Machine-learning estimates, not calculations

{"formula": "orthorhombic TiB(210) on top of cubic Ta(110)", "xc": "ML-predicted r2SCAN+rVV10", "W_sep [J m-2]": 4.68}
{"formula": "CoAl(110) on IrO2(101) (rutile structure)", "xc": "ML-predicted r2SCAN+rVV10", "remark": "this method has passed no lab check, and failed one on pairs that react", "W_sep [J m-2]": 3.57}
{"formula": "orthorhombic HfGe2(010) on top of orthorhombic Ru5Si3(010)", "xc": "ML-predicted r2SCAN+rVV10", "W_sep [J m-2]": 3.43}
{"formula": "monoclinic V2O5(001) on top of cubic Cs2ZrCl6(111)", "xc": "ML-predicted r2SCAN+rVV10", "W_sep [J m-2]": 0.2}
{"formula": "Fd-3m LiGa(110) on Imma Zn2SnO4(001) [spinel (100)]", "xc": "ML-predicted r2SCAN+rVV10", "remark": "this method failed a lab check: work of separation", "W_sep [J m-2]": 1.82}
{"formula": "Fm-3m K2PtCl6(100) on P42/mnm MnF2(110)", "xc": "ML-predicted r2SCAN+rVV10", "W_sep [J m-2]": 0.32}
{"formula": "cubic LaN(100) on top of orthorhombic InSbS3(001)", "xc": "ML-predicted r2SCAN+rVV10", "W_sep [J m-2]": 0.71}
{"formula": "Co(0001) in contact with V-terminated V3Si(111)", "xc": "ML-predicted r2SCAN+rVV10", "remark": "this method has passed no lab check, and failed one on pairs that react", "W_sep [J m-2]": 4.38}